ML estimates for possibly hypothetical materials.

Task: estimate the ML-DFT-r2SCAN result for ZnV₃Na₇O₁₂ (space group Pnma, No. 62).
Answer: K0 53 GPa

Task: estimate the ML-DFT-HSE06 result for the (110) facet of PtDy₂PbO₅ (space group Cmcm, No. 63) (from the bulk band edges) (remark: 4f levels left out).
Answer: VBM depth below vacuum 4.48 eV